Values estimated by a neural network for possibly hypothetical materials

monoclinic Ge(TeO3)2(011) slab (P21/c)
functional: an ML model of the study of adsorption in HSE06+D4 (starting from r2SCAN's structures)
H2O adsorption energy (HSE06+D4): -1.02 eV

orthorhombic HgZnO2 (Pna21)
functional: ML-DFT-r2SCAN
me*: 0.166 m₀

trigonal Ba2CdS3 (P-3m1)
functional: ML-DFT-HSE06
ε_inf: 5.18

monoclinic In2S3 (Cc), S_{i}
functional: ML-r2SCAN with HSE06 band edges
remark: further charges may be stable
E(+/0) - E_VBM: 0.64 eV

trigonal KAu3Se2 (P-3m1)
functional: ML-r2SCAN+rVV10
hole mass: 0.48 m₀

amorphous Lu76Zr17Ti7 oxynitride with 15% N
functional: ML-r2SCAN with HSE06's shift
remark: a learned potential made the glass; this method failed a lab check
predicted Tauc-plot optical bandgap: 3.71 eV

tetragonal Sr2CrO4 (I4/mmm)
functional: ML-DFT-r2SCAN
shear modulus: 80 GPa

monoclinic Sc2S3 (P21/m)
functional: ML-DFT-HSE06
predicted band gap: 2.15 eV